Estimates from a network trained on simulations for known or invented materials.

Ba2CaAl2O6 (R-3m), neutral Ba vacancy, Ba-rich by ML-r2SCAN => defect formation energy 8.95 eV
hexagonal Pr₃WO₆(BO₃) (P6₃, #173), neutral V_W defect, under tungsten-rich conditions by ML-r2SCAN => defect formation energy 14.53 eV